Estimated by a model fitted to DFT

When lithium on the gallium site paired with a nitrogen atom at an interstitial site in β-Ga2O3 is calculated with ML-estimated HSE06, the energy gain upon Li_Ga(-1) + N_i(+1) → Li_Ga–N_i(0) is 2.51 eV.

When an interstitial Cl atom in the first coordination shell of Cu at an interstitial site in Si2N2O (space group Cmc21) is calculated with ML-estimated HSE06, the binding energy of the -2 complex is 0.5 eV.

We ran surrogate HSE06 on a nearest-neighbor pair of interstitial Mn and K substituting for Mg in MgO (space group Fm-3m) and found that its neutral-state association energy is 4.52 eV.

When interstitial Be next to interstitial Be in germanium is calculated with ML-estimated HSE06, the Fermi-level-dependent binding energy at mid-gap is 1.16 eV.

When a lithium atom occupying a silicon site next to a S_O substitution in α-quartz SiO2 is calculated with estimated HSE06, the pair binding energy for a Fermi level at mid-gap is 3.84 eV.

We ran ML-predicted HSE06 on tin substituting for carbon paired with a sodium interstitial in diamond and found that its binding energy for E_F pinned at the conduction band's bottom is 0.46 eV.

We ran ML-estimated HSE06 on C at a Si site paired with Ta on the Ge site in zinc-blende SiGe (space group F-43m) (an ordered alloy) and found that its binding energy (positive if they attract) (C_Si(0) + Ta_Ge(+1) → C_Si–Ta_Ge(+1)) is 0.2 eV.

We ran surrogate HSE06 on Ga substituting for Si paired with a single Cl interstitial at nearest-neighbour distance in diamond cubic Si (space group Fd-3m) and found that its E_B (neutral) is 1.84 eV.

We ran ML-predicted HSE06 on As on Hf's site next to Sr on Hf's site in HfZrO4 (space group Pc) (an ordered alloy) and found that its binding energy for E_F pinned at mid-gap is 0.83 eV.

We ran ML-predicted HSE06 on As on Ca's site next to Sc on Ca's site in fluorite CaF2 and found that its binding energy at E_F = the conduction band's bottom is 0.75 eV.

We ran ML-estimated HSE06 on the F_As-Hf_Ga pair in zinc-blende GaAs (space group F-43m) and found that its neutral complex dissociation energy is 1 eV.

When Cu on Zn's site next to Si on Zn's site in zinc-blende ZnTe is calculated with estimated HSE06, the charge-neutral pair binding energy is 1.09 eV.